Surrogate-model predictions

{"compound": "Fm-3m Rh2P(111) on Pnma HfSi(001)", "method": "ML-estimated r²SCAN+rVV10", "separation work [J/m²]": 3.93}
{"compound": "tetragonal Hf3Te2 (001) on defect chalcopyrite ZnIn2Se4 (100)", "method": "ML-estimated r²SCAN+rVV10", "remark": "this method failed a lab check: work of separation", "separation work [J/m²]": 0.23}
{"compound": "Be (0001) on TaN (110) (rock salt type)", "method": "ML-estimated r²SCAN+rVV10", "remark": "this method has passed no lab check, and failed one on pairs that react", "ideal work of separation (W_sep) [J/m²]": 3.25}
{"compound": "hexagonal Cr2AlC (0001) on orthorhombic LaBO3 (011)", "method": "ML-estimated r²SCAN+rVV10", "remark": "this method failed a lab check: work of separation", "separation work [J/m²]": 0.77}